Machine-learning estimates, not calculations

ML-predicted HSE06 gives Zn on C's site next to interstitial Cl in 4H-SiC (remark: shallow levels aren't counted) an energy of the +2/+1 transition above the valence band top of 0.24 eV. surrogate HSE06 gives the first-neighbour pair formed by Zr occupying one Al site and Re substituting for Al in wurtzite AlN (remark: shallow levels aren't counted) a ε(0/-1) − E_V of 4.62 eV. estimated r2SCAN predicts that B_Hf + V_Hf complex in charge state -5 in HfO2 (P21/c) (monoclinic) has a migration barrier of 2.31 eV. ML-HSE06 gives Ba on Zr's site next to Y on Zr's site in m-ZrO2 a binding energy (positive if they attract) (Ba_Zr(+2) + Y_Zr(0) → Ba_Zr–Y_Zr(+2)) of 0.42 eV.